{"compound": "K2MnSbSe4H", "space_group": "P21/c, no. 14", "method": "ML-DFT-r2SCAN", "elastic stiffness constant C33 [GPa]": 34}
{"compound": "ZrScAgTe4", "space_group": "Imma, no. 74", "method": "ML-DFT-r2SCAN", "elastic stiffness constant C33 [GPa]": 68}
{"compound": "Zn2Al2RhMgCa3", "space_group": "Amm2, no. 38", "method": "ML-DFT-r2SCAN", "elastic stiffness constant C33 [GPa]": 80}
{"compound": "Pd3Ir2Ga2", "space_group": "C2/m", "method": "ML-DFT-r2SCAN", "elastic stiffness constant C33 [GPa]": 288}
{"compound": "Ir4Zn2V3Al5", "space_group": "Amm2, no. 38", "method": "ML-DFT-r2SCAN", "elastic stiffness constant C33 [GPa]": 305}
{"compound": "Mg2EuAs2", "space_group": "P-3m1, no. 164", "method": "ML-r²SCAN+rVV10", "elastic stiffness constant C33 [GPa]": 101}
{"compound": "HfAgIn", "space_group": "Cmcm", "method": "ML-DFT-r2SCAN", "elastic stiffness constant C33 [GPa]": 169}
{"compound": "ZnNi6Nb", "space_group": "P4/mmm, no. 123", "method": "ML-DFT-r2SCAN", "elastic stiffness constant C33 [GPa]": 281}
{"compound": "LuAl2Cr2FeO9", "space_group": "Pna21", "method": "ML-r²SCAN+U", "elastic stiffness constant C33 [GPa]": 349}
{"compound": "GaIn5Mg", "space_group": "P4/mmm, no. 123", "method": "ML-DFT-r2SCAN", "elastic stiffness constant C33 [GPa]": 52}
{"compound": "C8H4RuN2OLi", "space_group": "P21/c, no. 14", "method": "ML-r²SCAN+rVV10", "elastic stiffness constant C33 [GPa]": 37}
{"compound": "PtPd6Cr", "space_group": "P4/mmm, no. 123", "method": "ML-DFT-r2SCAN", "elastic stiffness constant C33 [GPa]": 236}
{"compound": "BiCuFeSrP7", "space_group": "P-6m2, no. 187", "method": "ML-DFT-r2SCAN", "elastic stiffness constant C33 [GPa]": 136}
{"compound": "NiGeO3", "space_group": "R3c, no. 161", "method": "ML-r²SCAN+U", "elastic stiffness constant C33 [GPa]": 386}
{"compound": "HfYCIn", "space_group": "R3m", "method": "ML-DFT-r2SCAN", "elastic stiffness constant C33 [GPa]": 175}
{"compound": "Y3NGa3Al2", "space_group": "P-62m, no. 189", "method": "ML-DFT-r2SCAN", "elastic stiffness constant C33 [GPa]": 163}